| crystal | space group | functional | remark | result |
|---|---|---|---|---|
| (0001)-oriented rhombohedral MgNi2UY surface | R3 | ML-r2SCAN | - | work function 3.14 eV |
| non-crystalline Ca45Zr31Ti24 (at.%) | - | ML-r2SCAN | a learned potential made the glass | formation energy 0.25 eV/atom |